Estimated by a model fitted to DFT

| crystal | symmetry | case | functional | binding energy (positive if they attract) (between neutral defects) [eV] |
|---|---|---|---|---|
| 4H-SiC | P63mc | Ti on Si's site next to interstitial Cu | ML-HSE | 0.92 |